Estimates, from a fitted model

# ML-estimated work function [eV]; ML-estimated total thermal conductivity [W m⁻¹ K⁻¹]; ML-estimated highest phonon frequency ω_max [wavenumbers]; ML-estimated indentation hardness [HV]
Cmce Cl4Na2Pb: 4.54 0.66 220 45
La0.21Sr0.79B6: 2.64 16.1 1206 3000
Gd2Pd7Rh: 4.31 25.3 222 320
Ce2Mg0.95Ba0.05C2: 1.96 3.96 553 657
Sc9Se2: 3.34 3.95 277 220
ordered Al0.5In0.5O: 4.22 7.5 719 800
Fm-3m Rb2SeI6: 5.14 0.462 186 67
CeTe6: 4.65 7.3 175 120